Machine-learning estimates, not calculations

Q: What does surrogate HSE06 give for substitutional As on the O sublattice paired with In replacing a Hf atom in monoclinic HfO2?
A: The charge-neutral pair binding energy is 2.58 eV.

Task: estimate the estimated HSE06 result for substitutional As on the Si sublattice paired with a Li atom at an interstitial site in silicon (remark: shallow levels aren't counted).
Answer: E(+2/0) − E_VBM 0.89 eV

Q: What does ML-predicted HSE06 give for a vanadium-for-carbon substitution complexed with a chlorine-for-carbon substitution in 4H-SiC?
A: The binding energy Eb (isolated defects minus complex) for neutral pair from neutral constituents is 1.08 eV.